# Predictions of a model fitted to DFT for possibly hypothetical materials (not first-principles results)

When ordered Sr0.5Ca0.5PtGa2 (Amm2) is calculated with ML-r2SCAN, the interband ε2 (0.75 eV) is 38. When La10Y2Sb2As3Au3 (R3) is calculated with ML-r2SCAN+rVV10, the rms Fermi velocity is 1.8 ×10⁵ m/s. When SrLaNi8W3C4 (P6/mmm) is calculated with ML-r2SCAN, the colour CIELAB (L*) is 76. When AgAlSnSe4 (I-4) is calculated with ML-r2SCAN+rVV10 and r2SCAN, the strongest infrared line is 346 cm-1.